Surrogate-model predictions for materials that may not exist (not calculations)

[ML-r²SCAN] orthorhombic Sc2Al3In4 (Cmc21, orthorhombic): predicted band gap = 0.00 eV